Q: What does ML-r2SCAN+rVV10 give for monolayer MoSe2 on Pb(100)?
A: The work of separation without relaxation is 0.4 J/m^2.

Q: What does ML-r2SCAN+rVV10 give for monolayer Bi2Te3 on Ir(111)?
A: The work of separation without relaxation is 1.6 J/m^2.

Task: estimate the ML-r2SCAN+rVV10 result for monolayer SnO on W(100).
Answer: work of separation without relaxation 2.7 J/m^2

Q: What does ML-r2SCAN+rVV10 give for 1L-ZrSe2 contacted by Zr(0001)?
A: The work of separation without relaxation is 2.5 J/m^2.

Task: estimate the ML-r2SCAN+rVV10 result for 1L-h-BN contacted by NbS2.
Answer: work of separation without relaxation 0.3 J/m^2

Q: What does ML-r2SCAN+rVV10 give for 1L-GaTe contacted by CoSi2(111)?
A: The work of separation without relaxation is 0.3 J/m^2.

Q: What does ML-r2SCAN+rVV10 give for monolayer GaS on Hf(0001)?
A: The work of separation without relaxation is 5.5 J/m^2.

Q: What does ML-r2SCAN+rVV10 give for 1L-MoSe2 contacted by Mg(10-10)?
A: The work of separation without relaxation is 0.5 J/m^2.

Q: What does ML-r2SCAN+rVV10 give for monolayer α-In2Se3 (octahedral In down) on Pd(111)?
A: The work of separation without relaxation is 1.6 J/m^2.

Task: estimate the ML-r2SCAN+rVV10 result for 1L-MoS2 contacted by Mo(110).
Answer: work of separation without relaxation 1.9 J/m^2

Q: What does ML-r2SCAN+rVV10 give for 1L-Bi2Te3 contacted by Mg(10-10)?
A: The work of separation without relaxation is 0.8 J/m^2.

Task: estimate the ML-r2SCAN+rVV10 result for 1L-GaS contacted by MoSi2(110).
Answer: work of separation without relaxation 0.6 J/m^2